Rough figures, taken from calculations and perturbed at random

monoclinic HfO₂, In-Lu pair (InHf–LuHf)
functional: approximate hybrid DFT (HSE06)
remark: the host may rearrange around In_Hf–Lu_Hf(0); the host may rearrange around In_Hf(+1)
E_bind (positive if bound) for Fermi level at the host's own trapped hole's level: 0.81 eV